Estimated by a model fitted to DFT

Crystal & Symmetry & System & Method & Migration barrier [eV] \\
\hline
Ga2O3 & C2/m & Nb migration by the interstitial mechanism, β-phase, charge +5 & ML-estimated r²SCAN & 1.61 \\